Estimates from a network trained on simulations for materials that may not exist (not simulated directly):

ML-HSE06+SOC run on junction between GaP and AlPSb (Sb fraction 0.125) grown on InP(001) finished: predicted band gap of the first layer = 0.76 eV
ML-DFT-r2SCAN run on Y₅Ga₂₄ (I4̄3m, cubic) finished: vt = 2.17 km s⁻¹
ML-r²SCAN+rVV10 run on Sr₅Sb₂O₂ (P4/mmm, tetragonal) finished: ab-plane effective electron mass = 0.31 m0
ML-DFT-r2SCAN run on Zr₂Ti₄AlZn₂Ir₄ (C2/m, monoclinic) finished: bulk modulus of elasticity = 174 GPa
ML-DFT-r2SCAN run on CsLiO (P21/c), at 300 K finished: frequency ω at which the normalized cumulative κL reaches 50% = 57.7 cm^-1
ML-DFT-r2SCAN run on Gd₃Te₃Br₂O₁₂F (Pna2₁, orthorhombic), temperature: 300 K finished: CV = 2.02 MJ/(m³ K)
ML-DFT-r2SCAN run on Li₂GaPdCl₃F₆ (I4/mmm, tetragonal) finished: E(VB) − E(VB−1) = 0.007 eV
ML-r²SCAN with HSE06 band edges run on Sr2Hf7O16 (R-3), interstitial Sr, in the growth that favours it most (remark: further charges may be stable) finished: ΔEf(q = +2) with the Fermi energy at the VBM = -2.30 eV
ML-DFT-r2SCAN run on KTmO₂ (R3̄m, rhombohedral) finished: Young's modulus E = 151 GPa
ML-DFT-r2SCAN run on Sc2TeSe (P63/mmc) finished: unscreened Drude plasma energy = 2.29 eV
ML-DFT-r2SCAN run on SrPd₃P (Cm, monoclinic) finished: plasma frequency along the direction where it is lowest = 2.35 eV
ML-r²SCAN+U run on NaNiAlO₃ (R3m, rhombohedral) finished: maximum local magnetic moment = 1.67 μB